Surrogate-model predictions

## ferroelectric orthorhombic hafnia, arsenic-for-hafnium substitution paired with a rhenium-for-hafnium substitution (As_Hf–Re_Hf)
ML-predicted DFT-HSE06 results
binding energy (positive if they attract) (As_Hf(+1) + Re_Hf(+1) → As_Hf–Re_Hf(+2)): 0.14 eV

## 4H-silicon carbide (space group P6₃mc, hexagonal), chlorine-for-silicon substitution paired with a gallium-for-silicon substitution (Cl_Si–Ga_Si)
ML-estimated DFT-HSE06 results
remark: shallow levels aren't counted
transition level above valence band (-1/-2): 2.92 eV

## zirconium silicate (ZrSiO₄) (space group I4₁/amd, tetragonal), lanthanum-for-silicon substitution paired with a silicon-site vacancy (La_Si–V_Si)
estimated DFT-HSE06 results
binding energy (positive if they attract) (Fermi level at mid-gap): 0.31 eV

## α-quartz silica, tin-for-silicon substitution paired with an oxygen-site vacancy (Sn_Si–V_O)
ML-predicted DFT-HSE06 results
binding energy (positive if they attract) (between neutral defects): 1.89 eV

## α-aluminum oxide (space group R-3c, rhombohedral), oxygen-site vacancy paired with an interstitial copper atom (V_O–Cuᵢ)
surrogate DFT-HSE06 results
binding energy (positive if they attract) (v_O(+1) + Cu_i(+1) → v_O–Cu_i(+2)): 0.89 eV

## β-silicon nitride (space group P6₃/m, hexagonal), manganese-for-silicon substitution paired with a tin-for-silicon substitution (Mn_Si–Sn_Si)
surrogate DFT-HSE06 results
binding energy (positive if they attract) (Fermi level at the valence band's top): 0.12 eV

## zinc-blende ZnS, Wᵢ migration, net charge 0
ML-predicted DFT-HSE06 results
migration barrier: 1.21 eV

## zinc-blende InP (space group F-43m), Be on In's site next to Ga on P's site
ML-estimated DFT-HSE06 results
remark: shallow levels aren't counted
transition level above valence band (+3/+1): 0.41 eV

## aluminum (Al), vacancy-assisted diffusion of substitutional nitrogen on aluminum sites
ML-DFT-r2SCAN results
migration barrier: 1.47 eV

## alpha-SnO (space group P4/nmm), Be on Sn's site next to Lu on Sn's site
ML-DFT-HSE06 results
binding energy (positive if they attract) (Fermi level at the conduction band's bottom): 0.15 eV

## rutile TiO2 (space group P42/mnm), Te on O's site next to interstitial Cr
ML-DFT-HSE06 results
binding energy (positive if they attract) (Te_O(0) + Cr_i(+1) → Te_O–Cr_i(+1)): 0.23 eV

## disilicon dinitride oxide (Si₂N₂O) (space group Cmc2₁, orthorhombic), arsenic-for-silicon substitution paired with an antimony-for-silicon substitution (As_Si–Sb_Si)
ML-predicted DFT-HSE06 results
remark: shallow levels aren't counted
transition level above valence band (0/-2): 4.55 eV

## bromellite (beryllium oxide), selenium-for-oxygen substitution paired with a titanium-for-beryllium substitution (Se_O–Ti_Be)
surrogate DFT-HSE06 results
remark: shallow levels aren't counted
transition level above valence band (0/-2): 8.39 eV

## C-type yttria, interstitial lithium atom paired with an interstitial lithium atom (Liᵢ–Liᵢ)
ML-predicted DFT-HSE06 results
binding energy (positive if they attract) (Li_i(+1) + Li_i(+1) → Li_i–Li_i(+2)): -0.19 eV

## silicon (Si), Gaᵢ migration, net charge 0
ML-DFT-r2SCAN results
migration barrier: 1.08 eV

## bixbyite indium(III) oxide, cadmium-for-indium substitution paired with an indium antisite on the oxygen site (Cd_In–In_O)
surrogate DFT-HSE06 results
binding energy (positive if they attract) (Fermi level at the conduction band's bottom): 0.49 eV

## 2H-tungsten disulfide (space group P6₃/mmc, hexagonal), indium-for-tungsten substitution paired with a silicon-for-sulfur substitution (In_W–Si_S)
ML-DFT-HSE06 results
remark: shallow levels aren't counted
transition level below conduction band (0/-1): 1.24 eV

## wurtzite GaN (space group P63mc), La on Ga's site next to O on N's site
surrogate DFT-HSE06 results
binding energy (positive if they attract) (La_Ga(0) + O_N(+1) → La_Ga–O_N(+1)): 0.56 eV

## aluminum nitride (AlN), tellurium-for-nitrogen substitution paired with a nitrogen-site vacancy (Te_N–V_N)
surrogate DFT-HSE06 results
binding energy (positive if they attract) (Fermi level at mid-gap): 0.35 eV

## aluminum arsenide (AlAs), arsenic antisite on the aluminum site paired with a fluorine-for-arsenic substitution (As_Al–F_As)
ML-estimated DFT-HSE06 results
binding energy (positive if they attract) (As_Al(+1) + F_As(+1) → As_Al–F_As(+2)): 1.48 eV

## zinc-blende ZnSe (space group F-43m), Cu on Zn's site next to Cu on Zn's site
ML-estimated DFT-HSE06 results
binding energy (positive if they attract) (Cu_Zn(-1) + Cu_Zn(0) → Cu_Zn–Cu_Zn(-1)): 0.21 eV

## ordered Hf₀.₅Zr₀.₅O₂ (space group Pc, monoclinic), barium-for-zirconium substitution paired with a tantalum-for-zirconium substitution (Ba_Zr–Ta_Zr), ordered alloy
ML-DFT-HSE06 results
binding energy (positive if they attract) (Fermi level at mid-gap): 0.49 eV

## A-type lanthana, indium-for-lanthanum substitution paired with an oxygen-site vacancy (In_La–V_O)
estimated DFT-HSE06 results
remark: shallow levels aren't counted
transition level above valence band (0/-2): 4.71 eV

## gallium arsenide (GaAs), molybdenum-for-gallium substitution paired with a silicon-for-arsenic substitution (Mo_Ga–Si_As)
surrogate DFT-HSE06 results
binding energy (positive if they attract) (Mo_Ga(+1) + Si_As(-1) → Mo_Ga–Si_As(0)): 0.57 eV